Estimates, from a fitted model

For each compound: ML-estimated band gap [eV]; ML-estimated shear modulus [GPa]; ML-estimated bulk modulus [GPa]
BaTa2TeO9 | 3.74 62 111
Ba3In4O9 | 2.75 47.1 110
CsScS2 [P-1] | 3.11 28.1 47.2
K0.9Rb0.1MgH3 | 4.57 27.5 35.1
Na2Ga2Ge0.9Sn0.1Te6 | 1.24 8.9 19.1
Ba0.4Cd0.6Se | 2.21 19.6 42.7
H8C16I1.7N2Cl0.3O2 | 1.59 5.9 12.0
C0.99B0.01 | 5.06 494 425
NdIn4Cu3O12 | 1.53 70 171
MgTl2GeSe4 | 1.52 12.9 26.4
Lu0.85Er0.15VO4 | 3.71 55 143
SbP3 | 0.39 25.2 37.7
O0.75N0.25 | 3.48 6.2 8.5
Ag(Zn3S4)2 | 2.49 26.4 71
Tl4InTe3 | 0.45 13.5 24.0
Na3ScCl4.8Br1.2 | 4.79 10.3 19.1
TmCu2.7Ag0.3Te3 | 0.38 23.8 53
Sr2Ti4S9F2 | 1.02 31.1 58
AlCu0.94Ag0.06Se2 | 2.67 27.6 73
KSrGa5O9 | 4.34 35.8 85
RbLu7Te11 [Cmce] | 1.07 19.6 35.8
TiNF (titanium nitride fluoride) | 2.06 76 129
PbS0.02Te0.48Se0.35O0.15 | 0.40 24.0 45.1
Bi2O0.05Te1.95Se | 0.26 19.0 39.8